Properties predicted by machine learning for real and hypothetical materials (not calculations)

GaAs (F-43m), Mg on Ga's site / ML-r²SCAN with HSE06 band edges (remark: further charges may be stable) / (0/-) thermodynamic transition level above the valence band edge: 0.02 eV
NbAlSr4O8 (P21/c), substitutional potassium on the aluminum site / ML-r²SCAN with HSE06 band edges (remark: further charges may be stable) / (0/-) thermodynamic transition level above the valence band edge: 1.75 eV
Zn3CdMg2Sr3Sb6 (P3m1), strontium vacancy / ML-HSE06 (remark: further charges may be stable) / (0/-) thermodynamic transition level above the valence band edge: 0.01 eV
Sn4Zn3CdN8 (P-4), nitrogen self-interstitial / ML-HSE06 (remark: further charges may be stable) / (0/-) thermodynamic transition level above the valence band edge: 1.52 eV
MgCa5Te6 (C2/m), substitutional lithium on the magnesium site / ML-r²SCAN+rVV10 with HSE06 band edges (remark: further charges may be stable) / (0/-) thermodynamic transition level above the valence band edge: 0.04 eV
GaAgSiS4 (I-4), sulfur vacancy / ML-r²SCAN with HSE06 band edges (remark: further charges may be stable) / (0/-) thermodynamic transition level above the valence band edge: 2.37 eV
Cd2SeS (P-4m2), N on S's site / ML-HSE06 (remark: further charges may be stable) / (0/-) thermodynamic transition level above the valence band edge: 0.43 eV
TaGaSrO5 (C2/c), substitutional tungsten on the tantalum site / ML-HSE06 (remark: further charges may be stable) / (0/-) thermodynamic transition level above the valence band edge: 4.41 eV